| crystal | symmetry | case | functional | VBM depth below vacuum [eV] |
|---|---|---|---|---|
| Li4BeH6 | Cc | (010) slab, from the bulk band edges | ML-r2SCAN | 5.91 |
| Lu2SnO4 | P-1 | (10-2) surface, from the bulk band edges | ML-r2SCAN | 4.72 |
| Cu4SnP10 | R3m | (11-20) slab, from the bulk band edges | ML-HSE06 | 5.65 |
| MgRhIrS4 | Imma | (101) slab, from the bulk band edges | ML-r2SCAN+rVV10 | 4.31 |
| Rb2HfSe3 | P21/m | (10-1) surface, from the bulk band edges | ML-HSE06 | 4.06 |
| Sr2HfSi4O12 | P2_1/m | (010) slab, from the bulk band edges | ML-HSE06 | 7.59 |
| K2Sn(OH)6 | R-3 | (11-20) slab, from the bulk band edges | ML-r2SCAN | 6.11 |
| CaLaCoO4 | I4mm | (110) slab, from the bulk band edges | ML-HSE06 | 6.62 |